Surrogate-model predictions

Task: estimate the ML-predicted r²SCAN+rVV10 result for SrZrO3(001) [Pnma] with a Cu3TaSe4(110) [P-43m] overlayer.
Answer: separation work 0.86 J m⁻²

Task: estimate the ML-predicted r²SCAN+rVV10 result for Fm-3m CoSi2(110) on Pm-3m PdCu3(111).
Answer: separation work 3.43 J m⁻²

Task: estimate the ML-predicted r²SCAN+rVV10 result for CaZnF4(001) [I41/a] with a Bi2SiO5(110) [Cmc21] overlayer.
Answer: separation work 0.62 J m⁻²

Q: What does ML-predicted r²SCAN+rVV10 give for Nb3Al2C(100) [P4132] with a Co(100) [Fm-3m] overlayer?
A: The separation work is 4.23 J m⁻².